Estimates, from a fitted model

For each compound: ML-estimated thermal conductivity [W/(m K)]; ML-estimated volume per atom [Å³]; ML-estimated bulk modulus [gigapascals]
Pr2Te2S [P-3m1] 1.37, 30.6, 54
GdCo3AlS6 1.72, 17.88, 78
LaPPbS4 [P21/c, monoclinic] 0.81, 24.2, 40
VGe2 10.2, 14.89, 130
Hf3Ti3Ga2Te3Se12 1.07, 24.3, 38
Mg2O 59, 12.89, 80
Ag8SiO6 1.07, 14.69, 80
TbCd2As2 2.82, 24.2, 63
TlAsO2 1.60, 18.57, 24
BaAl2ZrO6 [R3c] 4.38, 11.22, 170
LuBr3 1.48, 33.2, 18
Ba0.9Eu0.1S 1.77, 31.7, 48
Cd0.72Sr0.28F2 1.74, 13.94, 80
Yb2Mn2S7 2.09, 20.2, 58
C7H3Br2F2PN3 2.21, 14.75, 9
Ni0.9399SeSr0.06 7.4, 16.66, 90
Nd2BaSe4 1.19, 28.8, 54
La2CaMoO6 2.74, 13.80, 130
SnK4Cl6 0.69, 29.9, 15
Be2YbP2 8.0, 15.74, 90
Al0.5In0.5As 8.0, 25.0, 68
RuGeO3 11.4, 10.34, 200
SnCd4Sb2P2 1.55, 26.3, 53
Mg0.96Be0.04Te 4.74, 32.2, 40
Mg2Ba2As3 1.49, 28.3, 41
Ti0.93Zr0.07O2 4.39, 10.79, 190
K0.04Rb0.96Cl 2.11, 35.8, 17
RbK3S2 2.22, 34.2, 20
Ni2Co3Lu 28.0, 13.54, 150
KLuS2O8 2.36, 13.49, 44
BiLiTe2 0.70, 28.9, 30
C2O3 4.47, 12.28, 13